Surrogate-model predictions

ML-estimated HSE06 run on monoclinic hafnium(IV) oxide (space group P2_1/c, no. 14), pair made of a tungsten-on-hafnium substitution and a molybdenum-on-hafnium substitution finished: association energy (positive if bound) for (Mo_Hf–W_Hf)^1+ from Mo_Hf^0 + W_Hf^1+ = 0.11 eV
ML-estimated r2SCAN run on carborundum (space group P6_3mc, no. 186), arsenic hopping between interstitial positions, 4H, neutral finished: migration barrier = 1.76 eV